Estimates, from a fitted model

# ML-estimated refractive index; ML-estimated band gap [eV]; ML-estimated formation enthalpy [eV/atom]; ML-estimated atomic volume [Å³ per atom]; ML-estimated Debye temperature [kelvin]
CuSr2Ge2O7: 1.75 2.98 -2.3 14.81 382
orthorhombic Cd3TlSb2Br3 (Pbcm): 2.75 1.84 -0.57 30.9 138
CrBa3Se6: 2.92 0.78 -1.6 29.3 178
NH4ZnF3: 1.46 7.06 -1.5 8.72 387
IrO4W: 2.54 1.19 -1.6 11.15 396
NO4HgCl3: 1.79 3.60 -0.23 19.10 144
Cd3TaLi4F15: 1.47 7.05 -3.0 11.72 322
Fe2Mo3H8N2O12: 1.90 2.10 -1.3 11.17 347
monoclinic Al2Ca3S5Cl2 (P2_1): 1.99 4.13 -2.1 23.6 321
Al1.41Ga0.59O3: 1.80 7.17 -3.1 9.09 818
Pb2La2Se7: 3.88 0.80 -1.2 27.4 194
ZnBa2Ge2Se6O: 2.33 2.41 -1.3 27.7 205
HoLaS3: 2.68 2.21 -2.4 23.6 282
ZrSrGe2O7: 1.79 5.26 -2.8 13.95 426
AlSr3S4Br: 2.08 4.10 -2.2 25.3 271
RbNi2F5: 1.49 5.25 -2.5 13.63 378
MgC2N2: 1.42 7.56 -0.28 17.97 279
Ag2GaAlS4: 2.33 3.00 -0.78 21.1 264
Al2Mn2Ge2O9: 1.84 4.14 -2.6 10.52 611
Pb2SO4: 2.09 3.80 -1.4 16.63 194
WLi2F6: 1.51 2.65 -2.9 11.11 377
SrMgC2O6: 1.63 6.78 -2.4 11.31 492
cubic Cs2Fe1.5Mn0.5S3O12 (P2_13): 1.63 3.08 -1.8 15.22 325
Hf0.53Ti0.47PbO3: 2.50 3.55 -2.6 13.48 292
Co4Sr3Rb2Se3O18: 1.76 2.71 -1.8 14.71 321
PdTa2O6: 2.38 2.14 -2.5 11.83 426
Sr2CaP2: 2.74 2.02 -1.3 29.2 283
Ba2.4Sr0.6CrNbO8.5: 2.02 2.48 -2.9 15.78 315
Pd3Cr2K6Cl24: 1.99 1.45 -1.3 26.4 168
Cs2CdCr2O8·2H2O: 1.81 2.59 -1.6 14.84 236
Mo0.94Ta0.06S2: 3.87 1.82 -1.0 17.67 306
BaCl2H12O6: 1.54 6.55 -1.3 11.14 296